A fitted model's guesses for possibly hypothetical materials.

[ML-r²SCAN] Y6Ge3Se2O in No. 12: lowest plasmon = 15 eV
[ML-r²SCAN] strontium iron vanadium oxide (Sr3FeVO7) in No. 12: magnon bandwidth = 65 meV
[ML-r²SCAN] PrAl3(BO3)4 (praseodymium aluminum borate) in No. 15: vibrational free energy (600 K) = 35 meV/atom
[ML-r²SCAN] CaYLaO4 in Pnma, (010) surface, from the bulk band edges: electron affinity = 0.5 eV
[ML-r²SCAN] KPd6O2 in R-3m: density = 8.3 g/cm³
[ML-HSE] magnesium calcium fluoride (MgCa2F6) in No. 139: electronic polarisability = 7 Å³ per formula unit
[ML-r²SCAN] intermetallic Ta2FePdSn2 in No. 122: largest longitudinal d = 11 pC/N
[ML-r²SCAN] Sc2Zn3In8CuSn in No. 12: reflectance (450 nm) = 72 %
[ML-r²SCAN] intermetallic VCoIn in No. 194: largest spin moment within a sphere = 1.5 μB
[ML-r²SCAN] intermetallic Sr2Mg5Cu3 in No. 65: resistivity times mean free path along worst axis = 21 ×10⁻¹⁶ Ω m²
[ML-r²SCAN+rVV10 shifted to the HSE06 gap] Na2NpTe3Rh3Br9 in No. 156: refractive index at 589 nm (across c) = 3.0
[ML-r²SCAN] VO4Ge3 in No. 140: absorption of a small sphere in water (700 to 1350 nm) = 3.6 μm²/μm³